These calculated values have been blurred a little, so none is exact

wurtzite GaN, Li on the Ga sublattice and substitutional S on the N site side by side by approximate HSE06 -> binding energy in the neutral charge state 3.63 eV